Surrogate-model predictions

Au (110) (Fm-3m)/HfTe3 (001) (P21/m) interface by ML-estimated r²SCAN+rVV10 -> work of separation 1.32 J/m²
Sb2S3 (101) (Pnma)/LaAlO3 (11-20) (R-3c) interface by ML-estimated r²SCAN+rVV10 -> work of separation 0.54 J/m²
Fm-3m Cu(110) on F-43m CuCl(110) by ML-estimated r²SCAN+rVV10 (remark: this method failed a lab check: work of separation) -> work of separation 1.49 J/m²
P-6m2 TaN(10-10) on P63/mcm Y5Ge3(0001) by ML-estimated r²SCAN+rVV10 -> work of separation 1.93 J/m²
Ir4Si5 (100) (P21/m)/NbN (100) (Fm-3m) interface by ML-estimated r²SCAN+rVV10 -> work of separation 2.2 J/m²
Sn (110) (I41/amd)/Zr2Ni (211) (I4/mcm) interface by ML-estimated r²SCAN+rVV10 -> work of separation 2.73 J/m²
GaN (0001)B (P63mc)/ScCl3 (0001) (R-3) interface by ML-estimated r²SCAN+rVV10 -> work of separation 0.33 J/m²
SrNbO3 (100) (Pnma)/Cs2O (10-14) (R-3m) interface by ML-estimated r²SCAN+rVV10 (remark: this method failed a lab check: work of separation) -> work of separation 0.87 J/m²
Pt2Si (100) (I4/mmm)/AgLaOS (102) (P4/nmm) interface by ML-estimated r²SCAN+rVV10 (remark: this method failed a lab check: work of separation) -> work of separation 1.46 J/m²
ZrW2 (111) (Fd-3m)/Pd2Si (11-21) (P-62m) interface by ML-estimated r²SCAN+rVV10 -> work of separation 4.4 J/m²
MgTe (11-20) (P63mc)/Bi2Al4O9 (001) (Pbam) interface by ML-estimated r²SCAN+rVV10 -> work of separation 0.77 J/m²
Pnnm Ti2Se(100) on Fm-3m TaN(100) by ML-estimated r²SCAN+rVV10 -> work of separation 2.42 J/m²
P4/mmm PdHg(101) on P-1 Mg2V2O7(001) by ML-estimated r²SCAN+rVV10 (remark: this method failed a lab check: work of separation) -> work of separation 0.58 J/m²
CrB (111) (Cmcm)/ZrH2 (101) (I4/mmm) interface by ML-estimated r²SCAN+rVV10 -> work of separation 2.86 J/m²
RbSmS2 (10-14) (R-3m)/InGaSb2 (100) (P-4m2) [zincblende (110)] interface by ML-estimated r²SCAN+rVV10 -> work of separation 0.48 J/m²
Hf2Ge (101) (I4/mcm)/Y2BiO2 (103) (I4/mmm) interface by ML-estimated r²SCAN+rVV10 -> work of separation 1.73 J/m²
LiCl (100) (Fm-3m)/CdO (100) (Fm-3m) interface by ML-estimated r²SCAN+rVV10 -> work of separation 0.52 J/m²
V (100) (Im-3m)/Gd2BiO2 (103) (I4/mmm) interface by ML-estimated r²SCAN+rVV10 -> work of separation 2.5 J/m²
Cu15Si4 (100) (I-43d)/NdSe (100) (Fm-3m) interface by ML-estimated r²SCAN+rVV10 -> work of separation 1.83 J/m²
TiAl (110) (P4/mmm)/BaZnOS (010) (Cmcm) interface by ML-estimated r²SCAN+rVV10 (remark: this method failed a lab check: work of separation) -> work of separation 0.94 J/m²
Ta3Al2C (110) (P4132)/Nb5Se4 (110) (I4/m) interface by ML-estimated r²SCAN+rVV10 -> work of separation 2.07 J/m²
W5Si3 (100) (I4/mcm)/TiSi2 (111) (Fddd) interface by ML-estimated r²SCAN+rVV10 -> work of separation 3.02 J/m²
W2C (101) (Pbcn)/PdTe (0001) (P63/mmc) interface by ML-estimated r²SCAN+rVV10 -> work of separation 3.54 J/m²
Rh2O3 (001) (Pbcn)/CaGeN2 (001) (I-42d) interface by ML-estimated r²SCAN+rVV10 -> work of separation 2.66 J/m²